Estimates from a network trained on simulations for known or invented materials:

formula & space group & theory & result \\
\hline
orthorhombic Rb$_2$CoF$_2$ & Immm, orthorhombic & ML-r²SCAN and r²SCAN+rVV10 & electronic permittivity 2.88 \\
tetragonal Si$_{16}$S$_{31}$ & P4/mmm, tetragonal & ML-HSE06 & electronic permittivity 4.06 \\
tetragonal SmAgOSe & P4/nmm, tetragonal & ML-HSE06 & electronic permittivity 6.40 \\
CaZr2O5 & Pnma & ML-r²SCANh & electronic permittivity 3.98 \\
triclinic CaLa$_4$Si$_4$O$_{15}$ & P1, triclinic & ML-r²SCAN & electronic permittivity 3.41 \\
monoclinic KSiAsTe & P2$_1$/c, monoclinic & ML-r²SCAN and r²SCAN+rVV10 & electronic permittivity 6.21 \\
orthorhombic Fr$_6$Co$_3$MoF$_{21}$ & Pmmn, orthorhombic & ML-HSE06 & electronic permittivity 2.39 \\
orthorhombic SbCaAsS$_4$ & Imma, orthorhombic & ML-HSE06 & electronic permittivity 8.8 \\
triclinic C$_8$H$_{21}$O$_4$PS & P$\bar{1}$, triclinic & ML-HSE06 & electronic permittivity 2.35 \\
monoclinic CuSr$_9$O$_{10}$ & C2/m, monoclinic & ML-HSE06 & electronic permittivity 3.50 \\
monoclinic Ca$_2$ThAl$_6$SO$_{12}$ & P2$_1$, monoclinic & ML-HSE06 & electronic permittivity 3.04 \\
monoclinic MoS$_3$O$_9$ & P2$_1$, monoclinic & ML-r²SCAN & electronic permittivity 3.37 \\
rhombohedral KSr$_2$NCl$_2$ & R$\bar{3}$m, rhombohedral & ML-HSE06 & electronic permittivity 3.38 \\
NiSb2F12 & P-1 & ML-r²SCAN+U+rVV10 and HSE06 & electronic permittivity 2.20 \\
monoclinic Sr$_2$LaSbO$_6$ & P2$_1$/c, monoclinic & ML-r²SCAN & electronic permittivity 3.81 \\
Tl2CdSnTe4 & P-1 & ML-r²SCAN & electronic permittivity by r2SCAN 11.1 \\